# Learned estimates of DFT results for materials that may not exist (not first-principles results)

formula	symmetry	theory	bare plasma frequency ω_pl [eV]
Hf₄Ta₆TiNb₄Pt	Cc	ML-r2SCAN	3.72